ML-r2SCAN meta-GGA gives Li₃YF₆ (C2/m, no. 12) an estimated electronic band gap of 7.71 eV. ML-HSE06 + SOC gives the junction between AlSb₀.₆₂₅P₀.₃₇₅ and In₀.₅Al₀.₅As₀.₈₁₂₅P₀.₁₈₇₅ on GaAs(001) (remark: this method failed a lab check) a conduction band offset (second layer relative to the first layer) of 0.19 eV. ML-r2SCAN+rVV10 gives a dilute Pd solute in C (P63/mmc) a solution energy E_sol (elemental solute reference) of 6.15 eV. an ML model of the study of a defect (r2SCAN, against HSE06's band edges) predicts that Hf at the Nb position (HfNb) in Ca₄Nb₆O₁₉ (I23, no. 197) (remark: further charges may be stable) has a ΔH_f of the defect at E_F = E_VBM + E_g/2 in its most favorable growth limit of 0.11 eV. ML-r2SCAN+rVV10 with HSE06 band edges predicts that monoclinic vanadium pentoxide (001) on top of titanium dioxide (112) (I4₁/amd) has a valence band offset (film relative to the substrate) of -1.56 eV. ML-r2SCAN with hybrid band edges predicts that the 4H-SiC/Ta₀.₉Al₀.₁O₂.₄ interface (remark: a learned potential made the glass; this method failed a lab check) has a conduction band offset (insulator relative to the semiconductor) of 0.33 eV. ML-r2SCAN meta-GGA gives BaSrTiZrO₆ (F4̄3m, no. 216) a hole effective mass of 2.03 m₀. ML-HSE06 hybrid DFT gives MnPS (Pmn2₁, no. 31) an estimated electronic band gap of 0.00 eV.